Estimated by a model fitted to DFT

Calculations on P6_3/mmc Ti(10-11) on P6_3/mmc Os(0001) with ML-estimated r2SCAN+rVV10 yield a W_sep of 5.91 J m-2.

With ML-estimated r2SCAN+rVV10, we obtain for Pm-3m ThTe(110) on Pm-3m Pd3Sn(111) a W_sep of 2.35 J m-2.

Calculations on P4/mmm MnPt(101) on C2/m Lu2Si2O7(110) with ML-estimated r2SCAN+rVV10 (remark: this method failed a lab check: work of separation) yield a W_sep of 1.03 J m-2.

Calculations on I4_1md NbAs(001) on R-3m Al4C3(0001) with ML-estimated r2SCAN+rVV10 (remark: this method failed a lab check: work of separation) yield a W_sep of 2.36 J m-2.

With ML-estimated r2SCAN+rVV10, we obtain for V-terminated V3Si(001) with a Cu3Au(111) overlayer (remark: this method has passed no lab check, and failed one on pairs that react) a W_sep of 3.73 J m-2.

Calculations on MgB-terminated MgB2(10−14) with a Sr(001) overlayer with ML-estimated r2SCAN+rVV10 (remark: this method has passed no lab check, and failed one on pairs that react) yield a W_sep of 1.57 J m-2.

With ML-estimated r2SCAN+rVV10, we obtain for P213 PtAl(110) on Pnma Ca3AsN(100) (remark: this method failed a lab check: work of separation) a W_sep of 2.34 J m-2.

With ML-estimated r2SCAN+rVV10, we obtain for I4/mcm Nb5Ge3(211) on Cmcm CaAg(010) a W_sep of 1.84 J m-2.